Surrogate-model predictions

| Compound | Theory | Remark | Work of separation [J/m²] |
|---|---|---|---|
| cubic YB$_{12}$ (111)/B1 KF (100) interface | ML-r2SCAN+rVV10 | this method failed a lab check: work of separation | 0.29 |
| cubic AgBr (100)/cubic CsAu (100) interface | ML-r2SCAN+rVV10 | - | 0.63 |
| rhombohedral Bi (0001)/orthorhombic Ru$_5$Si$_3$ (010) interface | ML-r2SCAN+rVV10 | - | 1.71 |
| I41/amd ScVO4(101) on F-43m AlAs(110) | ML-r2SCAN+rVV10 | - | 0.8 |
| Na (110)/PtCoO$_2$ (11$\bar{2}$0) | ML-r2SCAN+rVV10 | this method has passed no lab check, and failed one on pairs that react | 1.6 |
| Ag (111)/TaN-ended ε-TaN-structured TaN (11$\bar{2}$1) | ML-r2SCAN+rVV10 | this method has passed no lab check, and failed one on pairs that react | 2.01 |
| hexagonal Li$_3$As (0001)/orthorhombic Sn$_2$S$_3$ (001) interface | ML-r2SCAN+rVV10 | - | 0.62 |
| orthorhombic Cu$_3$Sn (100)/full-Heusler Co$_2$FeAl (111) interface | ML-r2SCAN+rVV10 | - | 3.36 |
| SiO$_2$ (100) (P4$_1$2$_1$2)/monoclinic Ba$_3$P$_{14}$ (010) interface | ML-r2SCAN+rVV10 | - | 1.6 |
| hexagonal YB$_2$ (11$\bar{2}$0)/L12 PaIr$_3$ (111) interface | ML-r2SCAN+rVV10 | - | 3.54 |
| P63/mmc Be(10-11) on R-3m Ba2NF(0001) | ML-r2SCAN+rVV10 | this method failed a lab check: work of separation | 1.13 |
| rhombohedral Ga$_2$O$_3$ (01$\bar{1}$2)/cubic perovskite SrMnO$_3$ (110) interface | ML-r2SCAN+rVV10 | - | 1.58 |
| triclinic HfZrO$_4$ (001) [baddeleyite (001)]/cubic BaF$_2$ (111) interface | ML-r2SCAN+rVV10 | - | 1.45 |
| L12 ThRh$_3$ (111)/calcium ferrite-type SrIn$_2$O$_4$ (100) interface | ML-r2SCAN+rVV10 | this method failed a lab check: work of separation | 2.59 |
| trigonal SiTe$_2$ (01$\bar{1}$1)/face-centered cubic Pb (111) interface | ML-r2SCAN+rVV10 | - | 0.48 |
| P21/m TaSe3(001) on F-43m LiZnN(110) | ML-r2SCAN+rVV10 | this method failed a lab check: work of separation | 0.96 |
| tetragonal CuMnAs (100)/orthorhombic Zr$_3$AlN (001) interface | ML-r2SCAN+rVV10 | - | 2.76 |
| Cmcm Pd3Te2(010) on F-43m AlSb(100) | ML-r2SCAN+rVV10 | this method failed a lab check: work of separation | 1.7 |
| Fm-3m Co(111) on P-3m1 CaI2(0001) | ML-r2SCAN+rVV10 | this method failed a lab check: work of separation | 0.33 |
| orthorhombic ZnGeN$_2$ (010)/rhombohedral Fe$_2$O$_3$ (01$\bar{1}$2) interface | ML-r2SCAN+rVV10 | - | 2.73 |
| cubic Cs$_2$TeCl$_6$ (110)/tetragonal Ba$_3$SiO$_5$ (112) interface | ML-r2SCAN+rVV10 | - | 0.29 |
| P63/mmc InSe(0001) on Fm-3m NiO(100) | ML-r2SCAN+rVV10 | - | 0.56 |
| TiN(001) on Ca-ended CaTiO3(010) (orthorhombic perovskite structure) | ML-r2SCAN+rVV10 | this method failed a lab check: a work of adhesion's change between two substrates | 0.95 |
| monoclinic InGa$_3$N$_4$ (010) [wurtzite (11-20)]/rhombohedral RbErO$_2$ (0001) interface | ML-r2SCAN+rVV10 | - | 0.47 |
| monoclinic Lu$_2$WO$_6$ (101)/ferroelectric orthorhombic HfO$_2$ (110) interface | ML-r2SCAN+rVV10 | - | 2.48 |
| Ce (001)/Ca-ended CaZrO$_3$ (010) | ML-r2SCAN+rVV10 | this method failed a lab check: a work of adhesion's change between two substrates | 1.36 |
| cubic ZrMo$_2$ (111)/matlockite-type BaHBr (001) interface | ML-r2SCAN+rVV10 | this method failed a lab check: work of separation | 0.84 |
| Td-TaIrTe$_4$ (001)/trigonal Ag$_2$BaS$_2$ (0001) interface | ML-r2SCAN+rVV10 | this method failed a lab check: work of separation | 0.54 |
| P4/mmm MnGa(001) on Fm-3m ScSb(100) | ML-r2SCAN+rVV10 | - | 2.12 |
| P4/nmm InBi(001) on Pm-3m MgPd(100) | ML-r2SCAN+rVV10 | - | 2 |
| cubic TmMg (110)/cubic Mg$_2$Sn (110) interface | ML-r2SCAN+rVV10 | this method failed a lab check: work of separation | 1.69 |
| cubic GaSb (110)/tetragonal CuAlS$_2$ (110) interface | ML-r2SCAN+rVV10 | - | 0.47 |